Surrogate-model predictions

| crystal | system | functional | energy gain upon Mn_i(0) + Ni_i(0) → Mn_i–Ni_i(0) [eV] |
|---|---|---|---|
| silicon | one Mn atom in an interstitial position with an interstitial Ni atom as its nearest neighbour | ML-predicted HSE06 | 0.34 |